Compound & Functional & Remark & Volumetric mass density [g cm⁻³] \\
\hline
(HfO$_{2}$)$_{0.37}$(ZrO$_{2}$)$_{0.34}$(CaO)$_{0.29}$ glass & ML-r²SCAN+rVV10 & a learned potential made the glass & 6.29 \\
Ga$_{63}$Ag$_{20}$Se$_{17}$ glass & ML-r²SCAN+rVV10 & a learned potential made the glass & 6.31 \\
Mo$_{42}$W$_{9}$La$_{6}$B$_{43}$ glass & ML-r²SCAN & a learned potential made the glass & 8.96 \\
glassy Zr$_{54}$W$_{33}$Al$_{13}$ & ML-r²SCAN & a learned potential made the glass & 9.48 \\